Q: What does ML-r²SCAN+U give for CrHfSnO$_{6}$ in P2/c, no. 13?
A: The electron band mass is 4.0 m_0.

Task: estimate the ML-DFT (r2SCAN) result for Sc$_{3}$In on top of F-terminated diamond(111).
Answer: interface energy per unit area -5.39 J/m^2

Task: estimate the ML model of a dielectric-dependent hybrid with spin–orbit coupling result for the β-(In$_{x}$Ga$_{1-x}$)$_{2}$O$_{3}$ (x = 0.125)/β-(Al$_{x}$Ga$_{1-x}$)$_{2}$O$_{3}$ (x = 0.75) interface on a ($\bar{2}$01) β-Al$_{1.25}$Ga$_{0.75}$O$_{3}$ substrate (remark: this method failed a lab check).
Answer: conduction-band edge of β-Al$_{1.5}$Ga$_{0.5}$O$_{3}$ above that of β-In$_{0.25}$Ga$_{1.75}$O$_{3}$ 1.44 eV

Task: estimate the ML-DFT (r2SCAN) result for Zr$_{2}$MnGa in P4/mmm, no. 123.
Answer: electrical resistivity at 300 K 43.2 uOhm cm

Q: What does ML-r²SCAN+rVV10 give for P63/mmc VP(10-10) on I-42d CuGaS2(101) (remark: this method failed a lab check)?
A: The work of separation W$_{sep}$ is 1.03 J/m^2.

Task: estimate the ML-r²SCAN+U result for Ba$_{2}$UPuO$_{6}$ in I4/m, no. 87 (calculated at 300 K).
Answer: phonon thermal conductivity of the isotopically pure crystal 2.17 W/(m·K)

Task: estimate the ML-r²SCAN+rVV10 result for zircon-type HfSiO$_{4}$(100)/trigonal MgO$_{2}$H$_{2}$(0001) (remark: this method failed a lab check).
Answer: work of separation W$_{sep}$ 0.45 J/m^2

Task: estimate the ML-DFT (r2SCAN) result for ScAu$_{2}$Zn$_{4}$(210) in P4$_{2}$/mnm, no. 136.
Answer: WF 4.13 eV

Task: estimate the ML-DFT (r2SCAN) result for Na$_{6}$CeY$_{2}$ in R$\bar{3}$, no. 148.
Answer: shear elastic modulus 6.1 GPa

Q: What does ML-r²SCAN+rVV10 give for monoclinic Al$_{2}$O$_{3}$(100)/hexagonal LiO(0001) (remark: this method failed a lab check)?
A: The work of separation W$_{sep}$ is 0.67 J/m^2.

Q: What does ML-hybrid DFT (HSE06) give for Ca$_{4}$As$_{2}$C$_{2}$Se in P$\bar{3}$1m, no. 162?
A: The estimated E$_{gap}$ is 0.76 eV.

Q: What does ML-DFT (r2SCAN) give for V5Cr4Pd in P4/mmm?
A: The plasma frequency ω$_{p}$ is 3.77 eV.